Machine-learning estimates, not calculations

Task: estimate the estimated DFT-HSE06 result for N on O's site next to interstitial vanadium (V, which isn't a vacancy) in α-quartz SiO2 in P3221.
Answer: E$_b$ (> 0 is attractive) for p-type limit, E$_F$ = E$_v$ -0.12 eV

Q: What does surrogate DFT-HSE06 give for the chlorine–gallium complex (Cl$_{\mathrm{O}}$–Ga$_{\mathrm{O}}$) in α-aluminum oxide?
A: The E$_b$ (> 0 is attractive) for n-type limit, E$_F$ = E$_c$ is 0.96 eV.

Task: estimate the ML-DFT-HSE06 result for P on Si's site next to interstitial H in diamond cubic Si in Fd-3m.
Answer: E$_b$ (> 0 is attractive) for neutral pair from neutral constituents 1.45 eV

Task: estimate the surrogate DFT-HSE06 result for Be on Hf's site next to C on O's site in monoclinic HfO2 in P21/c.
Answer: E$_b$ (> 0 is attractive) for (Be$_{\mathrm{Hf}}$–C$_{\mathrm{O}}$)[+4] from Be$_{\mathrm{Hf}}$[-2] + C$_{\mathrm{O}}$[+6] 5.16 eV

Task: estimate the ML-estimated DFT-HSE06 result for the hydrogen–lithium complex (H$_{\mathrm{i}}$–Li$_{\mathrm{i}}$) in 4H-silicon carbide.
Answer: E$_b$ (> 0 is attractive) for n-type limit, E$_F$ = E$_c$ 1.13 eV

Task: estimate the ML-predicted DFT-HSE06 result for the molybdenum–oxygen complex (Mo$_{\mathrm{Al}}$–O$_{\mathrm{N}}$) in wurtzite aluminum nitride in P6$_3$mc.
Answer: E$_b$ (> 0 is attractive) for (Mo$_{\mathrm{Al}}$–O$_{\mathrm{N}}$)[+3] from Mo$_{\mathrm{Al}}$[+2] + O$_{\mathrm{N}}$[+1] -1.4 eV

Task: estimate the estimated DFT-HSE06 result for the germanium–hafnium complex (Ge$_{\mathrm{Ga}}$–Hf$_{\mathrm{Ga}}$) in wurtzite gallium nitride.
Answer: E$_b$ (> 0 is attractive) for p-type limit, E$_F$ = E$_v$ -0.44 eV

Task: estimate the estimated DFT-HSE06 result for the boron–phosphorus complex (B$_{\mathrm{Ga}}$–P$_{\mathrm{As}}$) in zinc-blende gallium arsenide in F$\bar{4}$3m.
Answer: E$_b$ (> 0 is attractive) for E$_F$ = E$_v$ + E$_g$/2 -0.12 eV

Q: What does surrogate DFT-HSE06 give for the iron–silicon complex (Fe$_{\mathrm{La}}$–Si$_{\mathrm{La}}$) in hexagonal lanthana in P$\bar{3}$m1?
A: The E$_b$ (> 0 is attractive) for (Fe$_{\mathrm{La}}$–Si$_{\mathrm{La}}$)[+2] from Fe$_{\mathrm{La}}$[+1] + Si$_{\mathrm{La}}$[+1] is 0.32 eV.

Task: estimate the surrogate DFT-HSE06 result for the germanium–titanium complex (Ge$_{\mathrm{In}}$–Ti$_{\mathrm{In}}$) in zinc-blende indium phosphide in F$\bar{4}$3m.
Answer: E$_b$ (> 0 is attractive) for (Ge$_{\mathrm{In}}$–Ti$_{\mathrm{In}}$)[+2] from Ge$_{\mathrm{In}}$[+1] + Ti$_{\mathrm{In}}$[+1] -0.29 eV

Q: What does ML-DFT-HSE06 give for Ba on Ga's site next to Hf on Ga's site in β-Ga2O3 in C2/m?
A: The E$_b$ (> 0 is attractive) for Fermi level at the host's own trapped hole's level is -0.45 eV.

Q: What does ML-estimated DFT-HSE06 give for the tin–tellurium complex (Sn$_{\mathrm{Zn}}$–Te$_{\mathrm{S}}$) in zinc-blende ZnS in F$\bar{4}$3m?
A: The E$_b$ (> 0 is attractive) for (Sn$_{\mathrm{Zn}}$–Te$_{\mathrm{S}}$)[+2] from Sn$_{\mathrm{Zn}}$[+2] + Te$_{\mathrm{S}}$[0] is 0.18 eV.